Estimated by a model fitted to DFT

Calculations on Pd on Si's site next to interstitial Si in diamond cubic Si in Fd-3m with ML-hybrid DFT (HSE06) yield a binding energy (positive if they attract) (Fermi level at mid-gap) of 2.3 eV. With ML-estimated hybrid DFT (HSE06), we obtain for the Zr(Ti)-K(i) associate in rutile (titanium dioxide) a binding energy (positive if they attract) (between neutral defects) of -0.07 eV. Calculations on S on C's site next to interstitial Fe in C in Fd-3m with estimated hybrid DFT (HSE06) yield a binding energy (positive if they attract) (between neutral defects) of 2.54 eV. Calculations on the Ge(Ga)-Ga(i) associate in wurtzite gallium nitride in P6_3mc, no. 186 with surrogate hybrid DFT (HSE06) yield a binding energy (positive if they attract) (Fermi level at mid-gap) of -1.02 eV.